# ML estimates for real and hypothetical materials

At the ML-r2SCAN+rVV10 with HSE06 band edges level, CdP2(100) on XeIF7(001) shows a valence offset (film less substrate) of 3.12 eV.
According to ML-r2SCAN+rVV10 with HSE06 band edges, cubic GeTe(110) on SrF2(111) has a valence offset (film less substrate) of 5.25 eV.
According to ML-r2SCAN+rVV10 with HSE06 band edges, Immm LiC(011) on P42/m PdS(001) has a valence offset (film less substrate) of -1.78 eV.
According to ML-r2SCAN+rVV10 with HSE06 band edges, SnSe(100) (Pnma) on Ba2ZrO4(001) has a valence offset (film less substrate) of 2.12 eV.
At the ML-r2SCAN+rVV10 with HSE06 band edges level, RbF(100) on BaMg2Bi2(0001) shows a valence offset (film less substrate) of -6.45 eV.
At the ML-r2SCAN+rVV10 with HSE06 band edges level, ZnSe(100) on Si2N2O(110) shows a valence offset (film less substrate) of 1.16 eV.
At the ML-r2SCAN+rVV10 with HSE06 band edges level, I4/mmm K2HgO2(001) on Pn-3m Ag2O(100) shows a valence offset (film less substrate) of -0.58 eV.
At the ML-r2SCAN+rVV10 with HSE06 band edges level, Cu2SnS3(010) on RbNdSe2(10-14) (remark: 4f levels left out) shows a valence offset (film less substrate) of 0.49 eV.
At the ML-r2SCAN+rVV10 with HSE06 band edges level, Ba2SnO4(001) on BaS(100) shows a valence offset (film less substrate) of -0.83 eV.
According to ML-r2SCAN+rVV10 with HSE06 band edges, LiI(110) on KZnF3(110) has a valence offset (film less substrate) of 2.81 eV.
According to ML-r2SCAN+rVV10 with HSE06 band edges, CuCl(110) on cubic La2O3(110) has a valence offset (film less substrate) of 1.90 eV.
According to ML-r2SCAN+rVV10 with HSE06 band edges, CaPdF6(01-12) on ZnSb(001) has a valence offset (film less substrate) of -3.62 eV.
At the ML-r2SCAN+rVV10 with HSE06 band edges level, P42/mnm ZnF2(100) on Fm-3m ZrO2(110) shows a valence offset (film less substrate) of -1.62 eV.
At the ML-r2SCAN+rVV10 with HSE06 band edges level, ThOS(001) on NaCl(110) shows a valence offset (film less substrate) of 1.95 eV.
At the ML-r2SCAN+rVV10 with HSE06 band edges level, I4/mmm Sr3Ti2O7(001) on R-3m Bi2Se3(0001) shows a valence offset (film less substrate) of 0.39 eV.
According to ML-r2SCAN+rVV10 with HSE06 band edges, Fm-3m Rb2S(111) on R-3m CuAlO2(01-12) has a valence offset (film less substrate) of 1.30 eV.